V2Mn3Ga(10-11) surface (space group P6_3/mmc, No. 194)
functional: ML-r²SCAN
electron work function: 3.93 eV